Estimates for ideal, clean interfaces

Formula  Method  Remark  Work of separation W_sep [J m-2]
P4/nmm ZrSiS (001) on a P-3m1 BaMg2Bi2 (0001) substrate  surrogate r2SCAN+rVV10  this method failed a lab check: work of separation  0.47
Pnma CoB (210) on an I4/mcm Ta2Si (211) substrate  surrogate r2SCAN+rVV10  -  4.29
Pmmn TaNi3 (001) on a Fm-3m InTe (111) substrate  surrogate r2SCAN+rVV10  -  2.28
P-3m1 Tm2O2S(01-11) on Pcca BiGaO3(001)  surrogate r2SCAN+rVV10  -  1.02
Cc Cu2GeSe3 (010) on a Pnma YCrO3 (001) substrate  surrogate r2SCAN+rVV10  -  1.25
P6/mmm YSi2 (10-11) on a P2_12_12 Pd7Se4 (110) substrate  surrogate r2SCAN+rVV10  -  2.53
I4/mcm Cr5B3 (101) on a P4/mmm FePt (001) substrate  surrogate r2SCAN+rVV10  -  5.75
P2_1/c Pd7Se2 (001) on a Pm-3m AuZn (110) substrate  surrogate r2SCAN+rVV10  -  2.23
P-3m1 HfS2(0001) on P4/nmm LaOF(101)  surrogate r2SCAN+rVV10  -  0.35
Im-3m Na (100) on a Pnma LaAsTe (101) substrate  surrogate r2SCAN+rVV10  this method failed a lab check: work of separation  0.84
R-3m KLuS2 (10-14) on a Fm-3m RbH (110) substrate  surrogate r2SCAN+rVV10  -  0.47
R-3m Bi3Se4 (0001) on a P-3m1 SiTe2 (01-11) substrate  surrogate r2SCAN+rVV10  -  0.2
Cmcm TiSi2 (021) on an Ia-3 Dy2O3 (110) substrate  surrogate r2SCAN+rVV10  this method failed a lab check: work of separation  1.38
Pnma Ru2Si (100) on a Fm-3m MgSe (100) substrate  surrogate r2SCAN+rVV10  this method failed a lab check: work of separation  1.98
Fm-3m Pt (100) on a Pnma CaZrO3 (100) substrate  surrogate r2SCAN+rVV10  this method failed a lab check: work of separation  1.83
Im-3m Nb(110) on Fd-3m ZrW2(110)  surrogate r2SCAN+rVV10  -  4.58